Learned estimates of DFT results for real and hypothetical materials (not calculations).

AgLa3GeS7 (space group P6_3, hexagonal), silver–germanium anti-site defect pair, charge: 0 by ML-DFT-r2SCAN → energy cost of swapping two nearby atoms 2.8 eV
SrK2P2O6 (space group C2/m, monoclinic) by ML-DFT-r2SCAN → estimated VBM–CBM gap 5.5 eV
Rh2S3(010) surface (space group Pbcn, orthorhombic), from the bulk band edges by ML-DFT-r2SCAN → ionization energy 5.9 eV
Li2SiTeS2(100) surface (space group Cmc2_1, orthorhombic) by ML-DFT-r2SCAN → ionization energy 5.7 eV